Approximate values from a learned model for materials that may not exist (not calculations)

[ML-DD-r2SCANH] BaMgAlPN₄ (P3₁): predicted energy band gap = 4.75 eV
[ML-HSE06] gold selenide AuSe (Cmcm): predicted energy band gap = 0.00 eV
[ML-HSE06] RuAl3Se6 (P6322): predicted energy band gap = 0.93 eV
[ML-HSE06] SrCaMgF6 (P-31c): predicted energy band gap = 9.21 eV
[ML-HSE06] thallium strontium chromium oxide Tl₂SrCr₂O₈ (R3̄m): predicted energy band gap = 3.46 eV
[ML-HSE06] Cd3Se4 (C222): predicted energy band gap = 1.35 eV
[ML-HSE06] sodium tungsten oxide Na₂W₂O₇ (P1̄): predicted energy band gap = 4.96 eV
[ML-HSE06] CsMo₂O₄F (Pna2₁): predicted energy band gap = 1.31 eV